VZn₂N₃ (space group Cmc2₁), Al atom occupying a Zn lattice site
functional: ML-HSE06
remark: further charges may be stable
(0/1+) charge transition level above the VBM: 2.22 eV

TiTa3Zn4 (space group P4/mmm)
functional: ML-r²SCAN
Drude plasma energy ħΩ_p: 3.90 eV

interface between silver(001) and scheelite-structured calcium tungstate (112)
functional: ML-r2SCAN+rVV10
remark: this method failed a lab check
separation work: 0.55 J m⁻²

Hf₂Au/InGaP₂(001) Schottky contact
functional: ML-r2SCAN with HSE06 band edges
remark: this method failed a lab check
electron injection barrier: 0.66 eV

Bi4Te4SO (space group Pnma)
functional: ML-r²SCAN
incompressibility: 23.3 GPa

In₀.₀₆₂₅Al₀.₁₂₅Ga₀.₈₁₂₅As₀.₇₅P₀.₂₅–In₀.₄₃₇₅Al₀.₀₆₂₅Ga₀.₅As₀.₈₇₅Sb₀.₁₂₅ heterointerface on a (110) InP substrate
functional: ML-HSE06 + SOC
remark: this method failed a lab check
valence band lineup (In₀.₀₆₂₅Al₀.₁₂₅Ga₀.₈₁₂₅As₀.₇₅P₀.₂₅ measured from In₀.₄₃₇₅Al₀.₀₆₂₅Ga₀.₅As₀.₈₇₅Sb₀.₁₂₅): -0.13 eV

1L lead iodide in contact with titanium carbide (100)
functional: ML-r2SCAN+rVV10 with HSE06 band edges
remark: this method failed a lab check
electron injection barrier: 0.29 eV

pentamolybdenum trisilicide/zinc oxide (0001) Schottky contact
functional: ML-r2SCAN with HSE06 band edges
remark: this method failed a lab check
electron injection barrier: -0.46 eV

Sr₄Nb₅AsPbN₅ (space group P6₃/mmc)
functional: ML-r2SCAN+rVV10
estimated E_gap: 0.00 eV

Nb2Au5Zn5 (space group C2/m)
functional: ML-r²SCAN
Drude plasma energy ħΩ_p: 3.60 eV

YOCl (yttrium oxide chloride) (space group P4/nmm), antisite O on the Cl sublattice
functional: ML-HSE06
remark: further charges may be stable
(1-/0) charge transition level above the VBM: 2.31 eV

amorphous SiLaOx (Si:La = 63:37)
functional: ML-r²SCAN
remark: a learned potential made the glass
E_form: -3.24 eV per atom

CaCl₂ (calcium dichloride) (space group Fm3̄m)
functional: ML-HSE06
high-frequency dielectric constant: 2.94

IrFe₄Cu (space group P3m1)
functional: ML-r²SCAN
incompressibility: 190 GPa

BeWO₄ (beryllium tungstate) (space group I4₁/a)
functional: ML-HSE06, on the structure from r2SCAN+U
ε_∞ (HSE06): 4.86

amorphous Al–Ge–Te (6 at.% Al, 34 at.% Ge and 60 at.% Te)
functional: ML-r2SCAN+D3
remark: a learned potential made the glass
E_form: 0.01 eV per atom

TaMg₂N₃ (space group C2/m), Li atom occupying a Mg lattice site
functional: ML-HSE06
remark: further charges may be stable
(1-/0) charge transition level above the VBM: 0.00 eV

Zn₂CaO₃ (space group Pmmn)
functional: ML-HSE06, on the structure from r2SCAN+U+rVV10
high-frequency dielectric constant: 3.72

zinc telluride (110)/osmium diantimonide (010) interface
functional: ML-r2SCAN+rVV10 with HSE06 band edges
valence band lineup (ZnTe measured from OsSb₂): 0.05 eV

Ni₁₂BaSi₆ (space group R3̄m)
functional: ML-r²SCAN
average linear thermal expansivity at room temperature: 11.1 ppm/°C

amorphous Ti75Ta14Ge11 oxide
functional: ML-r2SCAN with HSE06's shift
remark: a learned potential made the glass; this method failed a lab check
estimated Tauc gap: 4.12 eV

Ti4NbCN4 (space group P63/mmc), (0001) surface
functional: ML-RPBE
ΔE_H (RPBE): -0.82 eV

BaMgFeSe3 (space group P-1), at 300 K
functional: ML-r2SCAN+rVV10
isotopically pure lattice thermal conductivity: 1.25 W m-1 K-1

film of AlB2-type yttrium disilicide (101̄1) on gallium phosphide (110)
functional: ML-r2SCAN+rVV10
remark: this method failed a lab check
ideal work of separation (W_sep): 1.02 J m⁻²